Machine-learning estimates, not calculations

baddeleyite-type HfO2, B_Hf-Sn_Hf pair by ML-estimated HSE06 (remark: shallow levels aren't counted) -> -1/-3 thermodynamic level (from VBM) 4.4 eV
monoclinic ZrO2 (P21/c), single Li atom replacing Zr directly beside the F interstitial by ML-estimated HSE06 (remark: shallow levels aren't counted) -> transition level above valence band (-2/-4) 2.44 eV
alpha-Al2O3, Si_Al-Li_i complex by ML-predicted HSE06 (remark: shallow levels aren't counted) -> energy of the 0/-2 transition above the valence band top 7.3 eV
β-Si3N4 (P63/m), P on Si's site next to interstitial vanadium (V, which isn't a vacancy) by ML-predicted HSE06 (remark: shallow levels aren't counted) -> (2-/1-) double acceptor level above the valence band 4.77 eV
wurtzite GaN (P63mc), Y_Ga-N_i complex by ML-predicted HSE06 (remark: shallow levels aren't counted) -> energy of the +2/+1 transition above the valence band top 0.46 eV
2H-AlN, Si_Al-Te_N pair by surrogate HSE06 (remark: shallow levels aren't counted) -> ε(+1/0) referenced to the valence band edge 4.31 eV
4H-SiC (P63mc), Na on Si's site next to interstitial F by ML-HSE06 (remark: shallow levels aren't counted) -> transition level above valence band (-1/-2) 1.45 eV
diamond cubic Si (Fd-3m), complex of a Pd_Si substitution and a vacant Si site by surrogate HSE06 (remark: shallow levels aren't counted) -> thermodynamic charge transition level (-1/-2) from the valence band 0.82 eV
Hf0.5Zr0.5O2 in hafnia's polar orthorhombic form, with Hf and Zr in alternate (001) planes, As_Hf-Zn_Zr pair by ML-estimated HSE06 (remark: shallow levels aren't counted) -> +2/+1 level, VBM-referenced 0.43 eV
cubic diamond (C), complex of a Mg_C substitution and interstitial Ni by estimated HSE06 (remark: shallow levels aren't counted) -> position of the +2/+1 level above the VBM 0.18 eV
fluorite CaF2, complex of substitutional Cd on the Ca sublattice and a Co atom at an interstitial site by ML-predicted HSE06 (remark: shallow levels aren't counted) -> thermodynamic charge transition level (+1/0) from the valence band 6.88 eV
alpha-quartz SiO2 (P3221), Ga on O's site next to Zr on Si's site by surrogate HSE06 (remark: shallow levels aren't counted) -> +2/+1 charge-state transition energy above the VBM 2.25 eV
rutile GeO2, Al_Ge-Ba_Ge pair by ML-HSE06 (remark: shallow levels aren't counted) -> transition level above valence band (+2/+1) 0.04 eV
hexagonal La2O3 (P-3m1), molybdenum in place of one lanthanum atom next to interstitial hydrogen by surrogate HSE06 (remark: shallow levels aren't counted) -> +2/0 ionization level above the VBM 3.13 eV
bixbyite Sc2O3, Na substituting for Sc and Cl on the O sublattice side by side by estimated HSE06 (remark: shallow levels aren't counted) -> ε(+3/+1) above the valence band maximum 0.52 eV
rock-salt MgO, complex of Li at a Mg site and a Sr atom occupying a Mg site by surrogate HSE06 (remark: shallow levels aren't counted) -> 0/-1 thermodynamic level (from VBM) 0.8 eV
diamond-cubic Ge, Zn-on-Ge substitution immediately neighbouring Zn on the Ge sublattice by surrogate HSE06 (remark: shallow levels aren't counted) -> thermodynamic charge transition level (-2/-3) from the valence band 0.49 eV
h-BN, first-neighbour pair formed by the Si-on-B substitution and the F-on-N substitution by surrogate HSE06 (remark: shallow levels aren't counted) -> transition level above valence band (+1/0) 3.93 eV
β-Ga2O3 (C2/m), Mo_Ga-Ti_Ga complex by ML-predicted HSE06 (remark: shallow levels aren't counted) -> transition level above valence band (+4/+3) 1.04 eV
cubic Y2O3, single La atom replacing Y in the first coordination shell of the As-on-Y substitution by ML-HSE06 (remark: shallow levels aren't counted) -> location of ε(-3/-4) above the valence band edge 5.38 eV
wurtzite BeO (P63mc), Sb_Be-V_Be complex by ML-estimated HSE06 (remark: shallow levels aren't counted) -> ε(+3/+2) referenced to the valence band edge 0.13 eV
crystalline InGaZnO4, with Ga and Zn ordered in rows, V_O vacancy beside lanthanum in place of one zinc atom by surrogate HSE06 (remark: shallow levels aren't counted) -> ε(+3/+1) − E_V 2.18 eV
rhombohedral LaAlO3, one Br atom in place of a host O atom next to a single C atom replacing La by surrogate HSE06 (remark: shallow levels aren't counted) -> position of the -3/-4 level above the VBM 4.89 eV
bulk 2H-WSe2, substitutional Ga on the W sublattice paired with a Ta_W substitution by ML-predicted HSE06 (remark: shallow levels aren't counted) -> 0/-1 level relative to the VBM 0.46 eV